# Estimates from a network trained on simulations (not simulated directly)

Crystal  Theory  Valence band offset of ZnSe with respect to LaSb5O12 [eV]
cubic ZnSe(111)A/rhombohedral LaSb5O12(10-11) junction  ML-r2SCAN+rVV10 with HSE06 band edges  2.24